These calculated values have been blurred a little, so none is exact

* HfO2 (space group Pca21), O vacancy beside substitutional N on the O sublattice: approximate HSE06 (remark: a level of N_O–v_O may be missing) binding energy (positive if they attract) (Fermi level at mid-gap) 1.17 eV